# Machine-learning estimates for real and hypothetical materials

formula  space group  system  method  remark  result
film of trigonal CaO₂H₂(0001) on tetragonal Si₃Ge(110) [diamond structure (100)], coincidence cell 2  -  -  ML-r²SCAN+rVV10  this method failed a lab check  work of separation per unit area 0.33 J/m^2
Pa₂Th₆LiS₁₇  Pmn2₁  -  ML-r2SCAN  -  shear modulus 38.2 GPa
Ga₀.₈₁₂₅In₀.₁₈₇₅As/Ga₀.₈₇₅In₀.₁₂₅As heterojunction, (110) orientation, at the in-plane lattice constant of Al₀.₁₈₇₅Ga₀.₈₁₂₅P  -  -  ML-HSE06 with spin–orbit coupling  this method failed a lab check  valence band offset E_v(In₀.₁₈₇₅Ga₀.₈₁₂₅As) − E_v(In₀.₁₂₅Ga₀.₈₇₅As) 0.03 eV
AlGaAg₂O₄  P2₁/m  -  ML-r²SCAN, averaged at 300 K, over all directions  -  avg. m_h* 1.52 m0
TiZn₃/Si(001) interface  -  -  ML-r²SCAN with HSE06 band edges  this method failed a lab check  n-type barrier height 0.29 eV
SrPt2ZnAl  I-4m2  -  ML-r2SCAN  -  predicted VBM–CBM gap 0.00 eV
AlC₂I₂O₅  Cmce  -  ML-r²SCAN+rVV10  -  conduction-band effective mass 3.9 m0
SnMg₂SiP₄  I4̄  nickel substitutional on tin  ML-r²SCAN with HSE06 band edges  further charges may be stable  charge-state transition level (+1/0) referenced to the VBM 0.42 eV
Ca₄Cs₂SiAs₂  P3̄m1  calcium-on-arsenic antisite defect  ML-DD-RSH-CAM  further charges may be stable  charge-state transition level (+1/0) referenced to the VBM 1.18 eV
Ir₃Mn₂Ti  Cmmm  -  ML-r2SCAN  -  heat of formation -0.67 eV per atom
Mo₃Na₂S₄ (011) surface  P1̄  from the bulk band edges  ML-HSE06  -  E_vac − E_VBM 4.33 eV
CaSr₂K₃F₉  Cm  potassium-on-calcium antisite defect  ML-r²SCAN with HSE06 band edges  further charges may be stable  charge-state transition level (0/−1) referenced to the VBM 2.43 eV
Al₅Pd₂Cu  Immm  -  ML-r2SCAN  -  shear modulus 54 GPa
α-In₂Se₃ monolayer (tetrahedral In down) on a Ni(100) electrode  -  -  ML-r²SCAN+rVV10 with HSE06 band edges  this method failed a lab check  n-type barrier height 0.23 eV
amorphous GaGeSe (atomic ratio Ga:Ge:Se = 8:35:57)  -  -  ML-r²SCAN+rVV10  a learned potential made the glass  Young's modulus 26.2 GPa
amorphous Si–Al–Ta–O–N (14.9 at.% Si, 12.8 at.% Al, 8.7 at.% Ta, 48.9 at.% O and 14.6 at.% N)  -  -  ML-r2SCAN  a learned potential made the glass  energy of formation -2.48 eV per atom